Estimated by a model fitted to DFT

[ML-estimated r2SCAN+rVV10] Fm-3m NiSi2(111) on I41/amd YSi2(101): interfacial work of separation = 1.96 J m-2
[ML-estimated r2SCAN+rVV10] Fm-3m NiSi₂(110) covered by P-3m1 Ta₂C(01-11): interfacial work of separation = 3.04 J m-2
[ML-estimated r2SCAN+rVV10] I4/mmm Ca4Bi2O(001) on P63mc ZnO(10-10): interfacial work of separation = 1.15 J m-2
[ML-estimated r2SCAN+rVV10] F-43m SiGe(110) covered by Fd-3m YRh₂(110) (remark: this method failed a lab check: work of separation): interfacial work of separation = 3.68 J m-2
[ML-estimated r2SCAN+rVV10] P63/mmc Ru(10-10) on Fm-3m HfC(100): interfacial work of separation = 3.59 J m-2
[ML-estimated r2SCAN+rVV10] P-31m Ta2N(10-10) on I4/mmm Mn2Au(110): interfacial work of separation = 3.13 J m-2
[ML-estimated r2SCAN+rVV10] Fm-3m LaH₂(111) covered by P2₁/m TaSe₃(001): interfacial work of separation = 1.86 J m-2
[ML-estimated r2SCAN+rVV10] Pnnm CrB₄(001) covered by I4/mmm TiH₂(101): interfacial work of separation = 3.32 J m-2
[ML-estimated r2SCAN+rVV10] Fm-3m TaN(100) covered by P-6m2 WC(11-20): interfacial work of separation = 3.73 J m-2
[ML-estimated r2SCAN+rVV10] Sr₂TiO₄(001) with a Ba(110) overlayer (remark: this method failed a lab check: a work of adhesion's change between two substrates): interfacial work of separation = 0.69 J m-2
[ML-estimated r2SCAN+rVV10] P-3m1 MgBe₂N₂(0001) covered by I4₁/amd BaCu₂O₂(100): interfacial work of separation = 0.96 J m-2
[ML-estimated r2SCAN+rVV10] Pd-terminated PdCoO₂(0001) with a Be(0001) overlayer (remark: this method has passed no lab check, and failed one on pairs that react): interfacial work of separation = 5.49 J m-2
[ML-estimated r2SCAN+rVV10] R-3m KNdTe₂(10-11) covered by P-3m1 SrMg₂As₂(10-11): interfacial work of separation = 0.54 J m-2
[ML-estimated r2SCAN+rVV10] P6₃mc MoN(10-10) covered by Pm-3m Ni₃Ge(100): interfacial work of separation = 4.34 J m-2
[ML-estimated r2SCAN+rVV10] P6₃/mmc Ti₃SiC₂(0001) covered by Cmcm SrSn(010): interfacial work of separation = 1.79 J m-2
[ML-estimated r2SCAN+rVV10] P6₃/mmc K₃P(0001) covered by Pm-3m YPt₃(100) (remark: this method failed a lab check: work of separation): interfacial work of separation = 1.05 J m-2
[ML-estimated r2SCAN+rVV10] Pm-3m TiIr₃(111) covered by Im-3m Nb(111): interfacial work of separation = 4.63 J m-2
[ML-estimated r2SCAN+rVV10] P6₃/mmc Nb₂GaC(0001) covered by Fd-3m YPt₂(110): interfacial work of separation = 4.35 J m-2
[ML-estimated r2SCAN+rVV10] P6₃/mmc GaSe(0001) covered by Pm-3m HoTl(100) (remark: this method failed a lab check: work of separation): interfacial work of separation = 1.27 J m-2
[ML-estimated r2SCAN+rVV10] R-3 CaSnO₃(10-14) covered by Pm-3m FeCo(110) (remark: this method failed a lab check: work of separation): interfacial work of separation = 1.88 J m-2
[ML-estimated r2SCAN+rVV10] Pm-3m PdCu3(110) on Cmcm NaAlF4(010) (remark: this method failed a lab check: work of separation): interfacial work of separation = 0.53 J m-2
[ML-estimated r2SCAN+rVV10] Fm-3m TiC(100) covered by P4/mmm CuAu(101): interfacial work of separation = 2.01 J m-2
[ML-estimated r2SCAN+rVV10] Pmmn Ag₃Sn(100) covered by Pm-3m YMg(111): interfacial work of separation = 2.34 J m-2
[ML-estimated r2SCAN+rVV10] I4/m Hf₅Te₄(110) covered by I4/mcm Ta₂Ni(101): interfacial work of separation = 2.31 J m-2